Predictions of a model fitted to DFT (not simulated directly)

Formula & Space group & Theory & Enthalpy of formation [eV/atom] \\
\hline
Dy15Zr3Bi2Sb6Ir3 & R-3m & ML-r²SCAN+rVV10 & -0.98 \\
BaSr$_{3}$Si$_{3}$NiF$_{3}$ & Cmcm & ML-r2SCAN & -2.11 \\
Al$_{2}$ZnCo$_{5}$B$_{2}$ & P4/mbm & ML-r2SCAN & -0.30 \\
cyclopentadienylzirconium tribromide & P$\bar{1}$ & ML-r²SCAN+rVV10 & -0.47 \\